Surrogate-model predictions

Crystal & Space group & System & Theory & Remark & Result \\
\hline
GaN & - & vanadium interstitial paired with the K interstitial & surrogate HSE06 & shallow levels aren't counted & ε(+2/+1) − Ev 2.42 eV \\
diamond & - & As on C's site next to interstitial O & ML-estimated HSE06 & shallow levels aren't counted & transition level above valence band (+1/-1) 2.69 eV \\
α-Al2O3 & - & substitutional Sn on the Al site immediately neighbouring Cu occupying one Al site & ML-estimated HSE06 & shallow levels aren't counted & ε(+1/0) − E_V 1.08 eV \\
alpha-CaF2 & - & Y_Ca-Zn_Ca complex & ML-estimated HSE06 & shallow levels aren't counted & (+1/-1) level measured from the valence band maximum 7.63 eV \\
monoclinic ZrO2 & P21/c & Cl_O-K_Zr pair & ML-estimated HSE06 & shallow levels aren't counted & (0/-2) level measured from the valence band maximum 1.69 eV \\
ZB InP & - & nearest-neighbor pair of Ga in place of one P atom and substitutional Ca on the In sublattice & surrogate HSE06 & shallow levels aren't counted & transition level above valence band (+3/+1) 0.36 eV \\
diamond cubic Si & - & Sb substituting for Si immediately neighbouring Pd substituting for Si & estimated HSE06 & shallow levels aren't counted & 0/-1 level, VBM-referenced 1.01 eV \\
Hf0.5Zr0.5O2 in hafnia's polar orthorhombic form, with Hf and Zr in alternate (001) planes & - & Si_Zr substitution paired with a carbon atom at an interstitial site & surrogate HSE06 & shallow levels aren't counted & thermodynamic 0/-2 level above the valence band 3.86 eV \\
monoclinic HfO2 & - & nearest-neighbour configuration of a vacancy left by a missing Hf atom and one Lu atom in place of a host Hf atom & surrogate HSE06 & shallow levels aren't counted & transition level for 0/-1 relative to the VBM 1.1 eV \\
hexagonal La2O3 & P-3m1 & Hf on La's site next to interstitial vanadium (V, which isn't a vacancy) & ML-predicted HSE06 & shallow levels aren't counted & transition level ε(1+/0) measured from the VBM 4.45 eV \\
4H-SiC & P63mc & Ag_C substitutional defect next to the F_C substitutional defect & surrogate HSE06 & shallow levels aren't counted & thermodynamic +1/0 level above the valence band 1.24 eV \\
tetragonal SrTiO3 & I4/mcm & Cl_O-O_i complex & surrogate HSE06 & shallow levels aren't counted & E(+3/+1) − E_VBM 0.73 eV \\
germanium & - & 1NN complex of Se occupying one Ge site with Au occupying one Ge site & ML-predicted HSE06 & shallow levels aren't counted & 0/-1 charge-state transition energy above the VBM 0.65 eV \\
cubic GaAs & - & nearest-neighbor pair of a vacancy on the As site and substitutional Nb on the Ga sublattice & estimated HSE06 & shallow levels aren't counted & location of ε(0/-1) above the valence band edge 0.86 eV \\
wurtzite AlN & - & complex of substitutional In on the Al site and Nb at a site normally held by Al at nearest-neighbour separation & estimated HSE06 & shallow levels aren't counted & thermodynamic charge transition level (0/-1) from the valence band 5.2 eV \\
2H-WSe2 & - & C on W's site next to interstitial Li & estimated HSE06 & shallow levels aren't counted & location of ε(+1/0) above the valence band edge 0.13 eV \\
α-quartz SiO2 & - & As on O's site next to interstitial Li & estimated HSE06 & shallow levels aren't counted & ε(+1/0) above the valence band maximum 2.72 eV \\
wurtzite ZnO & P63mc & As occupying one Zn site and Sn substituting for Zn on neighbouring sites & ML-predicted HSE06 & shallow levels aren't counted & transition level above valence band (+5/+3) 0.51 eV \\
C-type Y2O3 & - & nearest-neighbour configuration of substitutional Fe on the Y site and the La_Y substitutional defect & surrogate HSE06 & shallow levels aren't counted & E(0/-1) − E_VBM 3.1 eV \\
β-Si3N4 & - & Cd on Si's site next to Y on Si's site & ML-predicted HSE06 & shallow levels aren't counted & 0/-1 level, VBM-referenced 0.95 eV \\
SiGe, ordered as zinc blende (the real alloy is random) & - & interstitial Fe atom next to the Zn-on-Si substitution & surrogate HSE06 & shallow levels aren't counted & thermodynamic 0/-1 level above the valence band 0.31 eV \\
bixbyite In2O3 & - & substitutional Cu on the In site immediately neighbouring P occupying one O site & estimated HSE06 & shallow levels aren't counted & transition level above valence band (+3/+1) 1.84 eV \\
Si2N2O & Cmc21 & Cl-on-N substitution in the first coordination shell of one F atom in place of a host O atom & ML-HSE06 & shallow levels aren't counted & transition level above valence band (-1/-3) 6.28 eV \\
alpha-quartz germanium oxide & P3$_1$21 & interstitial vanadium atom neighboring a missing O atom & ML-estimated hybrid DFT (HSE06) & shallow levels aren't counted & (4+/2+) transition level above the valence band 1.49 eV \\
rutile SnO2 & - & manganese at a tin site beside hafnium on the tin site & ML-HSE06 & shallow levels aren't counted & 0/-1 ionization level above the VBM 2.4 eV \\
cubic Sc2O3 & - & Be_i-Ni_i complex & ML-estimated HSE06 & shallow levels aren't counted & thermodynamic charge transition level (0/-2) from the valence band 5.48 eV \\
beta-Ga2O3 & C2/m & nearest-neighbor pair of substitutional Nb on the Ga sublattice and a C atom occupying an O site & surrogate HSE06 & shallow levels aren't counted & transition level above valence band (+2/+1) 2.57 eV \\
InGaZnO4 & P2/m & Mn interstitial beside Ta in place of one In atom, an ordered alloy & ML-predicted HSE06 & shallow levels aren't counted & thermodynamic charge transition level (+2/+1) from the valence band 2.97 eV \\
zinc-blende ZnSe & F-43m & N_Se-Ti_Zn pair & ML-estimated HSE06 & shallow levels aren't counted & (+1/0) level measured from the valence band maximum 1.42 eV \\
zircon-type HfSiO$_4$ & - & complex formed by a vanadium interstitial defect and a Si antisite on the Hf site & ML-predicted HSE06 & shallow levels aren't counted & acceptor ionization energy (0/1-) 4.93 eV \\